Estimates for ideal, clean interfaces

{"formula": "platinum(001)/β-NaFeO2-type lithium gallate (010) interface", "xc": "ML-r2SCAN+rVV10", "remark": "this method failed a lab check: a work of adhesion's change between two substrates", "interfacial work of separation [J/m²]": 1.69}
{"formula": "film of PmPo(100) [Fm3̄m] on Nb₅B₆(010) [Cmmm]", "xc": "ML-r2SCAN+rVV10", "interfacial work of separation [J/m²]": 2.65}
{"formula": "film of iron platinum (001) [P4/mmm] on strontium orthovanadate (0001) [R3̄m]", "xc": "ML-r2SCAN+rVV10", "remark": "this method failed a lab check: work of separation", "interfacial work of separation [J/m²]": 0.96}
{"formula": "film of PtCoO₂(011̄2) [R3̄m] on cobalt(II) fluoride (100) [P4₂/mnm]", "xc": "ML-r2SCAN+rVV10", "remark": "this method failed a lab check: work of separation", "interfacial work of separation [J/m²]": 1.02}
{"formula": "film of niobium tetratelluride (111) [P4/mcc] on YCo₅(112̄1) [P6/mmm]", "xc": "ML-r2SCAN+rVV10", "interfacial work of separation [J/m²]": 2.3}
{"formula": "P63/mmc NiSb(10-11) on Cmcm YGe(010)", "xc": "ML-r2SCAN+rVV10", "interfacial work of separation [J/m²]": 2.58}
{"formula": "Pm-3m FeNi3(100) on R-3m CsICl2(10-11)", "xc": "ML-r2SCAN+rVV10", "remark": "this method failed a lab check: work of separation", "interfacial work of separation [J/m²]": 1.91}
{"formula": "film of TbZn(111) [Pm3̄m] on Sb₂Te₂Se(0001) [R3̄m]", "xc": "ML-r2SCAN+rVV10", "remark": "this method failed a lab check: work of separation", "interfacial work of separation [J/m²]": 2.34}
{"formula": "Fm-3m LaMg3(111) on P42/mnm TiO2(100)", "xc": "ML-r2SCAN+rVV10", "remark": "this method failed a lab check: work of separation", "interfacial work of separation [J/m²]": 1.95}
{"formula": "film of dititanium nitride (111) [P4₂/mnm] on Nb₃Si₂(110) [P4/mbm]", "xc": "ML-r2SCAN+rVV10", "interfacial work of separation [J/m²]": 4.05}
{"formula": "film of technetium(0001) [P6₃/mmc] on chrome carbide (001) [Pnma]", "xc": "ML-r2SCAN+rVV10", "interfacial work of separation [J/m²]": 5.05}
{"formula": "film of beryllium selenide (110) [F4̄3m] on magnesium titanate (011̄2) [R3̄]", "xc": "ML-r2SCAN+rVV10", "interfacial work of separation [J/m²]": 1.33}
{"formula": "film of boron(101̄1) [R3̄m] on zirconia(001) [P4₂/nmc]", "xc": "ML-r2SCAN+rVV10", "interfacial work of separation [J/m²]": 2.71}
{"formula": "film of dimolybdenum nitride (001) [I4₁/amd] on KNdTe₂(101̄4) [R3̄m]", "xc": "ML-r2SCAN+rVV10", "remark": "this method failed a lab check: work of separation", "interfacial work of separation [J/m²]": 1.16}
{"formula": "film of molybdenum disilicide (101) [I4/mmm] on YNi₂(111) [Fd3̄m]", "xc": "ML-r2SCAN+rVV10", "interfacial work of separation [J/m²]": 3.63}
{"formula": "AgMg(110)/Hf-terminated orthorhombic perovskite-type strontium hafnate (010) interface", "xc": "ML-r2SCAN+rVV10", "remark": "this method failed a lab check: a work of adhesion's change between two substrates", "interfacial work of separation [J/m²]": 1.07}